Estimates, from a fitted model

For each compound: ML-estimated c lattice parameter [Å]; ML-estimated total thermal conductivity [W/(m K)]; ML-estimated enthalpy of formation from the elements [eV per atom]; ML-estimated Debye temperature [kelvin]
tetragonal SbIO (P4/nmm, no. 129) is 7.98, 1.5, -0.93, 159
rhombohedral Ca₃ZnPtO₆ (R-3c, no. 167) is 11.33, 1.8, -2.36, 438
hexagonal Ce₈.₅₅Zr₀.₄₅Sb₁₆Cl₃ (P6₃/m, no. 176) is 6.15, 1.6, -1.20, 214
Cr0.978Ta0.07Nb0.03Al0.922 (P4/mmm) is 9.45, 7.4, -0.21, 521
Ag2ZnGeS1.5Se2.5 (I-4) is 11.13, 0.49, -0.43, 213
rhombohedral CdFe₂As₂(VO₄)₆ (R-3, no. 148) is 10.63, 2.5, -2.03, 421
hexagonal Zn₂Mn (P6₃/mmc, no. 194) is 6.09, 24, -0.09, 345
tetragonal LaSiAsO (P4/nmm, no. 129) is 10.19, 4.2, -1.93, 296
hexagonal RbBaAs (P-62m, no. 189) is 6.40, 0.76, -0.90, 154
hexagonal P₂AsO (P6₃/mmc, no. 194) is 7.53, 6.4, -0.60, 268
Ba5P12Rh19 (P-62m) is 4.815, 13, -0.91, 298
rhombohedral GaCoF₆ (R-3, no. 148) is 14.65, 4.2, -2.54, 416
EuCoAsO (P4/nmm) is 10.74, 6.3, -1.69, 280
GdNi0.74Bi1.1In0.8 (P4/nmm) is 7.58, 9, -0.62, 185
tetragonal Ca₂ScO₃Cl (P4/nmm, no. 129) is 14.13, 4.0, -3.45, 476
hexagonal Ho₂Zr (P6₃/mmc, no. 194) is 11.18, 11, -0.08, 208